All results below come from a machine-learned surrogate that estimates what the named method would give; none is a calculation or measurement. Some random noise has been added.

Checked the ML-predicted r2SCAN relaxed separation energy per unit area for an interface holding an amount of S equivalent to 1.20 ML between Sb(0001) and ζ-Fe2N-type W2C(111) (remark: not checked against measurements) and got 0.1 J/m².
The ML-predicted r2SCAN+rVV10 value of the relaxed work of separation (cost per unit area of detaching the film, with the impurity on the more favourable face) for the TiN(001)/TaN(001) (rock salt structure) boundary decorated with 10.4 atoms/nm² of S (remark: this method has passed no lab check, and failed one on pairs that react) is 1.93 J/m2.
Result for Cu(111) on SrO-ended SrTiO3(001) (cubic perovskite structure) with O at a coverage of 0.60 ML between them (remark: not checked against measurements), ML-predicted r2SCAN level, relaxed work of adhesion: about 0.3 J/m2.
Note on Sc(0001) on Ta-ended Ta2B(001) (CuAl2 structure) with 2.0 Ti atoms per square nanometre trapped beneath the film (remark: not checked against measurements): interfacial work of separation with ML-predicted r2SCAN is about 3.41 J/m2.
